These calculated values have been blurred a little, so none is exact.

When the Sb-doped a-Ti₀.₅₀(Si,Ge)0.50/Si₀.₅Ge₀.₅ contact (wide sample 4, dopant on Si site 5 in plane 1, with 4 Ti and 2 Si nearest neighbours) is treated with approximate HSE06 with spin–orbit coupling, the n-SBH change is about 0.1 eV.
Entry for a BiOCl/Mg(OH)₂ van der Waals heterostructure (remark: unreliable, as it has next to no gap; this method failed a lab check: barrier for holes): approximate r2SCAN+rVV10 with HSE06 band edges valence band offset (Mg(OH)₂ relative to BiOCl) = 2.34 eV.
Entry for C migration by the interstitial mechanism in MgO (Fm-3m, rock-salt, charge +4): approximate DFT-HSE06 3D migration barrier = about 2.89 eV.
This section concerns C on O's site next to a vacancy of O in monoclinic ZrO2 (P21/c) (remark: C_O–v_O(+6) may not be converged), whose trap level Et − Ev (0/6+) in approximate DFT-HSE06 is 2.55 eV.
According to approximate DFT-r2SCAN, the ΔEm ([0 0 1] direction) for Ta diffusing interstitially in ZrSiO₄ (I4₁/amd, zircon-type, q=+5) equals about 1.83 eV.
In the approximate DFT-r2SCAN description of Mo diffusing interstitially in Ge (q=0) (remark: At the highest saddle the closed shell isn't the lowest electronic state; If the spin changes on the way, to 2 unpaired electrons, the barrier in r2SCAN in the smaller cell could be as low as 0.80 eV; If the spin changes on the way, to 4 unpaired electrons, the barrier in r2SCAN could be as low as 0.80 eV; If the spin changes on the way, to 4 unpaired electrons, the barrier in HSE06 could be as low as 0.87 eV), the 3D migration barrier is 1.6 eV.
For Mg on Si's site next to Sn on Si's site in alpha-quartz SiO2 (P3221) (remark: the host may rearrange around Mg_Si–Sn_Si(0)), the metastable donor ionization energy (0/+) at the approximate DFT-HSE06 level of theory is about 8.2 eV.
Approximate r2SCAN+rVV10 with HSE06 band edges puts the conduction band offset (NbO₂ relative to InN) for InN(101̄0) (P6₃mc) covered by NbO₂(100) (I4₁/a) at about 1.1 eV.
With exchange and correlation described by approximate DFT-r2SCAN, the dopant–vacancy binding energy (positive for a bound pair) for diffusion of Pt-site Si via Pt vacancies in Pt (remark: The final single points moved r2SCAN's barrier by -0.10 eV, so it depends on the k-points, or on which electronic state a run finds) is about 0.25 eV.
As for P in place of N at the interface of Al0.25Ga0.75N on GaN(0001) (2.85×10¹⁴ per cm²), the segregation energy E_seg from the Al₀.₂₅Ga₀.₇₅N interior with approximate DFT-HSE06 comes out at -0.3 eV.
For the Li(Ga)–Ge(Ga) center in GaN, we find the approximate DFT-HSE06 E_bind (energy released on pairing) for neutral defects to be 3.29 eV.
The value we adopt for the approximate r2SCAN+rVV10 with HSE06 band edges conduction band offset (TiPtGe relative to MgTe₂O₅) of F-43m TiPtGe(110) on Pbcn MgTe2O5(001) is -0.78 eV.
The approximate PBE0 value of the E_bind (energy released on pairing) for N(O)[2+] + Si(Hf)[0] ⇌ (N(O)-Si(Hf))[2+] for N on O's site next to Si on Hf's site in monoclinic HfO2 (P21/c) is about 1.70 eV.
For a ZrSe₃/PtTe₂ van der Waals heterostructure (remark: unreliable, as it has next to no gap; this method failed a lab check: barrier for holes), the approximate r2SCAN+rVV10 with HSE06 band edges valence band offset (PtTe₂ relative to ZrSe₃) is about 1.42 eV.
With the approximate DFT-r2SCAN functional, the impurity energy at the interface relative to the Si interior for Bi replacing Ge or Si at the interface between Si₀.₅Ge₀.₅ and the Si(111) substrate (areal density 0.65 × 10¹⁴ cm⁻²) (remark: the alloy is an ordered stand-in) works out to about 0.03 eV.
Q: What is the approximate DFT-r2SCAN impurity energy at the interface relative to the Si interior for Tl replacing Ge or Si at the interface between Si₀.₅Ge₀.₅ and the Si(111) substrate (areal density 0.65 × 10¹⁴ cm⁻²) (remark: the alloy is an ordered stand-in)? A: -0.10 eV.
The approximate DFT-HSE06 number for the E_bind (energy released on pairing) for W(Hf)[+] + V(Hf)[4-] ⇌ (W(Hf)-V(Hf))[3-] of the V(Hf)–W(Hf) center in ordered Hf₀.₅Zr₀.₅O₂ (Pc, ordered mixed crystal) (remark: W_Hf–v_Hf can rearrange into a lower defect; v_Hf can rearrange into a lower defect; a level of W_Hf–v_Hf may be missing) is 0.73 eV.
The approximate DFT-HSE06 value of the ΔEm ([0 1 0] direction) for Zr diffusing interstitially in YF₃ (Pnma, orthorhombic, q=+4) (remark: The lowest form's or the saddle's largest moves, in the smaller cell and then in HSE06, add up to over 0.8 Å, so HSE06's value is less sure) is 1.1 eV.
